# Surrogate-model predictions for possibly hypothetical materials

According to ML-r²SCAN, BaGaOP (P3m1) has an electronic permittivity of 6.6.
According to ML-r²SCAN, a BCdNaTe3(11-2) slab (Cc) has a surface energy of 0.2 J/m².
At the ML-r²SCAN level, an AlGa7Si(010) slab (Cmcm) shows an adsorption energy of Cl by r2SCAN of -0.9 eV.
At the ML-r²SCAN with HSE06 band edges level, the IrTe2/Ge(100) metal-semiconductor junction (remark: this method failed a lab check) shows an electron barrier of 0.6 eV.
According to ML-r²SCAN, the (101) surface of Cs5P5Se12 (P-4) has an ionization energy of 4.8 eV.
At the ML-r²SCAN level, a Nd2O7SSc2Sr2(001) slab (Cmmm) shows a surface energy of 1.1 J/m².
At the ML-r²SCAN level, Co2Ge2Np (I4/mmm) shows a bulk modulus of 117 GPa.
At the ML-r²SCAN level, a (11-22)-oriented surface of thorium diboride (ThB2) (P6/mmm) shows a work function of 2.8 eV.
According to ML-HSE06 + spin-orbit coupling, AlAs0.0625P0.9375/GaAs0.375P0.625 on GaP(110) (remark: this method failed a lab check) has a hole barrier from the first layer into the second of -0.9 eV.
At the ML-r²SCAN+rVV10 with HSE06 band edges level, Al(001) on LiCl(110) (rock salt structure) shows an electron barrier of 3.8 eV.
At the ML-r²SCAN level, an AlGa2Ni5Sm5Zn5(213) slab (I-4m2) shows a surface energy of 1.3 J/m².
According to ML-r²SCAN, the PdGe/AlN(000-1) metal-semiconductor junction has an interface energy of 2.0 J/m².
According to ML-r²SCAN, the (131) surface of Ca2NiPaO6 (C2/m) (from the bulk band edges) has an ionization energy of 5.7 eV.
At the ML-r²SCAN level, the S_Se + Se_S antisite pair in ordered CdSe0.875S0.125 (F-43m) (charge: 0) shows an energy to exchange two nearby atoms of 0.0 eV.
At the ML-r²SCAN level, La2TaVGe2 (Cmc21) shows a plasma frequency of 2.0 eV.
According to ML-G0W0 with spin-orbit coupling, tribarium tungstate (Ba3WO6) (C2/c) has a predicted band gap of 4.7 eV.
According to ML-HSE06 on a learned potential's paths, V_Gd migration in As3GdO9 (P2_1/m) (ion charge: 3, path: the easiest) has a migration barrier of 2.7 eV.
At the ML-r²SCAN+rVV10 level, non-crystalline Ga0.57Y0.36Hf0.07Ox (remark: a learned potential made the glass) shows a Young's modulus of 113 GPa.
According to ML-r²SCAN+rVV10, Tl(0001) deposited on ZrO2-terminated BaZrO3(001) (remark: this method failed a lab check) has a work of separation of 0.6 J/m².
At the ML-r²SCAN+rVV10 with HSE06 band edges level, the SiO2(101) (P4_12_12)/tetragonal TeO2(110) heterojunction shows a valence offset (film less substrate) of -2.1 eV.
At the ML-r²SCAN+rVV10 with HSE06 band edges level, the cubic AlP(110)/monoclinic Te2O5(100) heterojunction shows a valence offset (film less substrate) of 1.6 eV.
At the ML-r²SCAN+rVV10 level, non-crystalline tin indium zinc oxide (Sn0.57In0.38Zn0.05O1.76) (remark: a learned potential made the glass) shows a Young's modulus of 119 GPa.
At the ML-r²SCAN level, a-SiO2/a-HfO2 (oxide layer: 75% Ag + 25% Y) (remark: a learned potential made the glass; this method failed a lab check; the HfO2 is largely crystalline) shows a threshold shift of -0.89 V.
According to ML-r²SCAN+rVV10, Rh(001) deposited on ScN(001) (remark: this method failed a lab check) has a work of separation of 2.4 J/m².
According to ML-r²SCAN, Ta and Ge on each other's sites in Ge2TaMoN5 (P-6m2) (charge: 0) has an energy to exchange two nearby atoms of 1.5 eV.
At the ML-r²SCAN level, AlMg2Sr2 (R-3m) shows a plasma frequency of 3.4 eV.
According to ML-r²SCAN+U, B2Ba2MnO6 (C2/m) has an electron effective mass of 1.1 electron masses.
According to ML-r²SCAN, N2TcTi4 (Cmcm) has a bulk modulus of 226 GPa.
At the ML-HSE06 level, interstitial Se in BaIn2Se4 (P21/m) (remark: further charges may be stable) shows a transition level above valence band (0/-1) of 1.7 eV.
According to ML-HSE06, an Ag substitutional on Cd in cadmium tin diphosphide (CdSnP2) (I-42d) (remark: further charges may be stable) has a transition level above valence band (+1/0) of 0.0 eV.
At the ML-r²SCAN level, a NiTi3(221) slab (Pm-3n) shows a work function of 3.6 eV.
According to ML-r²SCAN+rVV10 with HSE06 band edges, a film of tetragonal NbTe4(100) on hexagonal BeO(10-10) (remark: this method failed a lab check) has an electron barrier of 5.6 eV.